Approximate values: calculated results with some random noise added.

What does approximate r2SCAN give for the lowest energy found relative to the nearest pair (charge +1, 3.15 Å apart) of phosphorus on the carbon site neighboring titanium on the silicon site (PC–TiSi) in 4H-SiC? about 0.1 eV.
This section concerns fluorine on the oxygen site neighboring lanthanum on the zirconium site (FO–LaZr) in monoclinic ZrO2, whose lowest energy found relative to the nearest pair (charge 0, 3.96 Å apart) in approximate r2SCAN is 0.3 eV.
Note that the approximate r2SCAN lowest energy found relative to the nearest pair (charge 0, 3.22 Å apart) for germanium on the aluminum site neighboring nitrogen on the oxygen site (GeAl–NO) in α-Al2O3 is about 0.85 eV.
Approximate r2SCAN predicts the lowest energy found relative to the nearest pair (charge -1, 3.85 Å apart) for In on Si's site next to Sn on Si's site in diamond cubic Si (Fd-3m) to be -0.01 eV.
Approximate r2SCAN puts the lowest energy found relative to the nearest pair (charge +3, 4.22 Å apart) for zirconium on the yttrium site neighboring an oxygen-site vacancy (ZrY–VO) in C-type Y2O3 at about 0.0 eV.
Evaluating the lowest energy found relative to the nearest pair (charge -3, 4.4 Å apart) for C on O's site next to Sc on Zr's site in monoclinic ZrO2 (P21/c) with approximate r2SCAN gives -0.5 eV.
Question: For a substitutional boron dopant neighboring a substitutional gallium dopant (BSi–GaSi) in Si, what is the lowest energy found relative to the nearest pair (charge -2, 4.52 Å apart) in approximate r2SCAN? Answer: 0.02 eV.
Within approximate r2SCAN, the lowest energy found relative to the nearest pair (charge -1, 3.3 Å apart) for F on O's site next to Li on Ga's site in beta-Ga2O3 (C2/m) comes to 1.02 eV.
Our approximate r2SCAN estimate of the lowest energy found relative to the nearest pair (charge +1, 4.53 Å apart) for F on O's site next to Ti on Hf's site in HfSiO4 (I41/amd) is about 0.2 eV.
In the case of nitrogen on the oxygen site neighboring strontium on the hafnium site (NO–SrHf) in o-HfO2 (Pca21, orthorhombic), the lowest energy found relative to the nearest pair (charge -3, 4.47 Å apart) from approximate r2SCAN is -0.4 eV.
Within the approximate r2SCAN approximation, the lowest energy found relative to the nearest pair (charge +1, 5.13 Å apart) for gallium on the indium site neighboring silicon on the indium site (GaIn–SiIn) in bixbyite In2O3 (Ia-3, cubic) takes the value about 0.60 eV.
The entry for gallium on the zirconium site neighboring nitrogen on the oxygen site (GaZr–NO) in monoclinic ZrO2 (P21/c, monoclinic) records the approximate r2SCAN lowest energy found relative to the nearest pair (charge -2, 4.47 Å apart) as about 0.10 eV.
